Machine-learning estimates, not calculations

Task: estimate the ML-estimated r²SCAN+rVV10 result for TiGa$_3$(001)/cubic ZrO$_2$(111) (remark: this method failed a lab check: work of separation).
Answer: interfacial work of separation 1.02 J/m^2

Q: What does ML-estimated r²SCAN+rVV10 give for HfH$_2$(101)/K$_2$Te(111) (remark: this method failed a lab check: work of separation)?
A: The interfacial work of separation is 0.35 J/m^2.

Task: estimate the ML-estimated r²SCAN+rVV10 result for TaP(001)/TiAl$_3$(112).
Answer: interfacial work of separation 4.49 J/m^2

Task: estimate the ML-estimated r²SCAN+rVV10 result for ZrS(001)/CaBr$_2$(100) (remark: this method failed a lab check: work of separation).
Answer: interfacial work of separation 0.26 J/m^2

Task: estimate the ML-estimated r²SCAN+rVV10 result for ThRh$_3$(110)/LaCd(100).
Answer: interfacial work of separation 4.29 J/m^2

Q: What does ML-estimated r²SCAN+rVV10 give for Pd$_3$S(001)/TaB$_2$(10-11)?
A: The interfacial work of separation is 2.7 J/m^2.

Task: estimate the ML-estimated r²SCAN+rVV10 result for P4/mcc TaTe4(100) on I4/mmm In(110).
Answer: interfacial work of separation 0.67 J/m^2

Q: What does ML-estimated r²SCAN+rVV10 give for Co(0001) deposited on Mn5Si3-structured Ti$_5$Si$_3$(10−10) (remark: this method has passed no lab check, and failed one on pairs that react)?
A: The interfacial work of separation is 4.4 J/m^2.

Task: estimate the ML-estimated r²SCAN+rVV10 result for body-centered cubic W(110)/NiGe(101).
Answer: interfacial work of separation 4.37 J/m^2

Q: What does ML-estimated r²SCAN+rVV10 give for Sb$_2$Te$_2$Se(0001)/Ba$_2$PbO$_4$(110)?
A: The interfacial work of separation is 0.34 J/m^2.

Task: estimate the ML-estimated r²SCAN+rVV10 result for CoSn(10-10)/Nb(110).
Answer: interfacial work of separation 3.59 J/m^2

Q: What does ML-estimated r²SCAN+rVV10 give for AlB$_2$(10-12)/KN$_3$(001) (remark: this method failed a lab check: work of separation)?
A: The interfacial work of separation is 1.14 J/m^2.

Q: What does ML-estimated r²SCAN+rVV10 give for HfTe$_3$(001)/Cu$_2$ZnSiTe$_4$(001) (remark: this method failed a lab check: work of separation)?
A: The interfacial work of separation is 0.43 J/m^2.

Q: What does ML-estimated r²SCAN+rVV10 give for YP(100)/Mg(0001)?
A: The interfacial work of separation is 0.92 J/m^2.

Task: estimate the ML-estimated r²SCAN+rVV10 result for Bi$_2$Ir$_2$O$_7$(100)/SrMoO$_4$(112) (remark: this method failed a lab check: work of separation).
Answer: interfacial work of separation 0.79 J/m^2

Task: estimate the ML-estimated r²SCAN+rVV10 result for Ag$_3$Sn(001)/Sm$_2$O$_2$Se(01-11) (remark: this method failed a lab check: work of separation).
Answer: interfacial work of separation 0.66 J/m^2

Q: What does ML-estimated r²SCAN+rVV10 give for Pnma NiSi(111) on Pmn21 Cu2ZnSiS4(110) (remark: this method failed a lab check: work of separation)?
A: The interfacial work of separation is 1.14 J/m^2.

Q: What does ML-estimated r²SCAN+rVV10 give for P-3m1 TiSe2(0001) on R-3m LaCuO2(11-20) (remark: this method failed a lab check: work of separation)?
A: The interfacial work of separation is 0.52 J/m^2.

Q: What does ML-estimated r²SCAN+rVV10 give for CuPd(110) on SrSnO3(001) (orthorhombic perovskite structure) (remark: this method failed a lab check: a work of adhesion's change between two substrates)?
A: The interfacial work of separation is 1.51 J/m^2.

Task: estimate the ML-estimated r²SCAN+rVV10 result for BaI$_2$(001)/GeF$_2$(101).
Answer: interfacial work of separation 0.43 J/m^2

Q: What does ML-estimated r²SCAN+rVV10 give for Cmcm Hf3AlN(001) on Pm-3m VTc(111)?
A: The interfacial work of separation is 4.15 J/m^2.

Task: estimate the ML-estimated r²SCAN+rVV10 result for P6222 NbSi2(0001) on Pnma SrCaGe(001) (remark: this method failed a lab check: work of separation).
Answer: interfacial work of separation 1.6 J/m^2

Task: estimate the ML-estimated r²SCAN+rVV10 result for tetragonal BaTiO$_3$(110)/CuInS$_2$(110).
Answer: interfacial work of separation 1.19 J/m^2

Task: estimate the ML-estimated r²SCAN+rVV10 result for LuIr$_2$(111)/Ni$_3$N(0001).
Answer: interfacial work of separation 4.58 J/m^2